Approximate values: calculated results with some random noise added.

What does approximate r2SCAN+rVV10 with HSE06 band edges give for the barrier height for electrons going from Bi12GeO20 to Ba2ZrS4 of Ruddlesden-Popper Ba2ZrS4(001)/sillenite Bi12GeO20(100)? -1.1 eV.
Note that the approximate HSE06 + SOC change in electron barrier height (ΔΦB,n) for the S-doped a-Ti0.50Si0.50/Si contact (sample 20, dopant on Si site 1 in plane 1, with 4 Si neighbors) is about -0.4 eV.
The approximate r²SCAN number for the highest TS energy among impurity hops of migration of the W_Co–V_Co pair in Co (P6_3/mmc, hcp) is about 0.14 eV.
For the bulk-to-site segregation energy for sample 2 of the Si0.5Ge0.5/amorphous Ti0.33(Si,Ge)0.67 junction with Si replaced by Ga at site 2 of plane 1 (neighbour shell of 1 Ti, 2 Ge and 2 Si), the approximate r2SCAN (Ansatz, on VASP's structure) value is -0.32 eV.
Q: What is the approximate HSE06 binding energy Eb (neutral pair from neutral constituents, isolated defects minus complex) for a germanium vacancy paired with an oxygen vacancy in hexagonal GeO2 (remark: the host may rearrange around v_Ge–v_O(0); v_Ge–v_O(0) may not be converged; v_Ge–v_O can rearrange into a lower defect; v_Ge can rearrange into a lower defect)? A: 3.8 eV.
The table lists the approximate r2SCAN (VASP, cutoff ev: 450, mesh ang: 32) segregation energy normalised per defect for a Σ5(310) Co GB with B_i at site 1 as about -1.96 eV.
For Al in Ag at 450 K, the grain boundary segregation free energy at the approximate r²SCAN level of theory is about -0.11 eV.
For a boron-for-beryllium substitution paired with a beryllium vacancy in wurtzite BeO, approximate r²SCAN gives the binding energy Eb (B_Be′ + V_Be′′ → (B_Be-V_Be)′′′, isolated defects minus complex) as about 0.33 eV.
When migration of the C_O–V_O pair in SnO2 (P4_2/mnm, rutile, q = 0, unpaired electrons: 2) (remark: At the lowest form or the saddle a carrier is only weakly bound, and spreads over much of the supercell) is treated with approximate HSE06, the highest TS energy among impurity hops is about 2.15 eV.
For a cubic TiW(110) [bcc (110)] contact on monoclinic zirconium triselenide (001) (remark: this method failed a lab check: a barrier's change between two metals on one substrate), the electron injection barrier expected from approximate r2SCAN+rVV10 with HSE06 band edges is 0.12 eV.
Result for a lanthanum-for-hafnium substitution paired with a nitrogen-for-oxygen substitution in HfZrO4 (Pc, an ordered alloy), approximate r²SCAN level, binding energy Eb (La_Hf′ + N_O• → (La_Hf-N_O)×, isolated defects minus complex): about 0.3 eV.
Within the approximate r²SCAN approximation, the ΔEm for 3D migration for migration of the S_N–V_N pair in TiN (Fm-3m, rock-salt) takes the value about 4.3 eV.
The approximate HSE06 functional places the transition level ε(+2/+1) measured down from the CBM for F on O's site next to a vacancy of O in MgO (Fm-3m) at about 3.55 eV.
Property: highest TS energy among impurity hops; system: migration of the Se_Si–V_Si pair in Si (Fd-3m, diamond-cubic, q = +1, unpaired electrons: 1) (remark: The lowest form's or the saddle's largest moves, in the smaller cell and then in HSE06, add up to over 0.8 Å, so HSE06's value is less sure); approximate HSE06 value: 1.60 eV.
